Estimates, from a fitted model

compound | ML-estimated Poisson's ratio
Ba₀.₉₂Ni₄Sb₁₀.₁Si₁.₉, 0.26
ZrTi3InN, 0.26
Ti₃V₂C₃As₂, 0.24
HfSiCu₂, 0.29
CsScZnTe₃, 0.25
La₂Nd₃AlGa₃Si₁₂, 0.27
YbMo₂Ge₂N, 0.27
LaHo2TaO7, 0.26